Output of a DFT surrogate for known or invented materials (not simulated directly)

Calculations on Ba3Y2WO9 (10-11) (P-3m1) (from the bulk band edges) with ML-r2SCAN yield an EA of 1.4 eV.
With ML-r2SCAN, we obtain for the (001) surface of Ba2Sb2O7 (P-1) (from the bulk band edges) an EA of 2.6 eV.
Calculations on the (001) surface of AgIrF7 (Pnma) (from the bulk band edges) with ML-r2SCAN yield an EA of 8.1 eV.
With ML-HSE06, we obtain for the (211) surface of Si3N4 (Fd-3m) (from the bulk band edges) an EA of 2.4 eV.
Calculations on Fe2(SeO3)3 (10-10) (P6_3/m) (from the bulk band edges) with ML-HSE06 yield an EA of 4.8 eV.
Calculations on Ba3Ge2As4 (10-1) (P2_1/c) (from the bulk band edges) with ML-HSE06 yield an EA of 2.5 eV.
Calculations on the (001) surface of Ru2Ge3 (P-4c2) (from the bulk band edges) with ML-r2SCAN yield an EA of 3.7 eV.
Calculations on Na2Se (110) (Fm-3m) (from the bulk band edges) with ML-HSE06 yield an EA of 2.2 eV.
Calculations on Bi3Al5S12 (110) (Ia-3d) (from the bulk band edges) with ML-r2SCAN yield an EA of 4.2 eV.
With ML-HSE06, we obtain for Ho6Ga4S6O9 (11-1) (Pc) (from the bulk band edges) (remark: 4f levels left out) an EA of 2.6 eV.
With ML-r2SCAN, we obtain for BaSr2H3Cl3O3 (11-2) (P2_1/c) (from the bulk band edges) an EA of 1.0 eV.
Calculations on Nb2Sb4O11 (212) (P-1) (from the bulk band edges) with ML-r2SCAN yield an EA of 3.8 eV.
Calculations on BaAg2CaV2O8 (11-20) (P-3) (from the bulk band edges) with ML-HSE06 yield an EA of 2.7 eV.
Calculations on Na2Ge2O5 (001) (P2_1/c) (from the bulk band edges) with ML-r2SCAN yield an EA of 2.4 eV.
With ML-r2SCAN+rVV10, we obtain for Mg2Sn2SbP3 (100) (C2) (from the bulk band edges) an EA of 4.1 eV.
With ML-r2SCAN, we obtain for BaTc2O8 (11-1) (C2/m) (from the bulk band edges) an EA of 4.9 eV.
With ML-r2SCAN+rVV10, we obtain for CuKTeS (010) (Cc) (from the bulk band edges) an EA of 3.4 eV.
With ML-r2SCAN, we obtain for Sc2WO6 (001) (C2/c) (from the bulk band edges) an EA of 3.8 eV.
Calculations on the (11-20) surface of In3PmO6 (R-3) (from the bulk band edges) with ML-HSE06 (remark: 4f levels left out) yield an EA of 3.2 eV.
With ML-HSE06, we obtain for the (10-11) surface of CsScO2 (R-3m) (from the bulk band edges) an EA of -0.9 eV.
Calculations on Mg2Bi2S3F3 (010) (Pc) (from the bulk band edges) with ML-r2SCAN yield an EA of 4.1 eV.
With ML-HSE06, we obtain for chalcopyrite MgSnSb2 (101) (from the bulk band edges) an EA of 3.6 eV.
Calculations on HgCd2SeS2 (310) (Cmc2_1) (from the bulk band edges) with ML-HSE06 yield an EA of 5.0 eV.
With ML-HSE06, we obtain for RbPO3 (120) (Pbcm) (from the bulk band edges) an EA of 0.9 eV.